The following values are all machine-learning estimates of the named functional's results, rather than calculations or measurements. Some random noise has been added.

This section concerns one P atom in place of a host Ga atom immediately neighbouring a single Mn atom replacing Ga in wurtzite GaN, whose neutral-state binding energy in estimated HSE06 is about 0.71 eV.
Note on a pair of adjacent defects in SiGe (F-43m) comprising the W interstitial and the Sb-on-Ge substitution (remark: all defects neutral): defect-defect binding energy with estimated HSE06 is 0.10 eV.
Checked the estimated HSE06 neutral-pair binding energy (positive when the pair is more stable than its separate neutral parts) for the Mn_i defect and a substitutional Na atom in adjacent positions in the germanium lattice and got about 2.5 eV.
With exchange and correlation described by estimated HSE06, the association energy (energy released on pairing, with all species neutral) for Br substituting for C with Cl substituting for C as its nearest neighbour in C (Fd-3m) is about 2.5 eV.
Applied to the Nb(110)/N-ended ε-Fe2N-type Ta2N(-12-11) stack with 0.46 ML of O between the layers (remark: not checked against measurements), estimated r2SCAN gives the relaxed work of adhesion as 2.51 J/m2.
